tetragonal Al1 K8 P8 Pd3 in I4/mmm by ML-r²SCAN => predicted bandgap 0.00 eV
Cr(110) on BeO(10−10) (wurtzite structure) by ML-r2SCAN+rVV10 with HSE06 band edges => electron injection barrier 4.99 eV
TiRh3 on BeTe(110) by ML-r²SCAN => specific interface energy γi 0.54 J/m2
AuSn(0001) contact on CdAs₂(100) by ML-r2SCAN+rVV10 with HSE06 band edges (remark: this method failed a lab check) => electron injection barrier 0.22 eV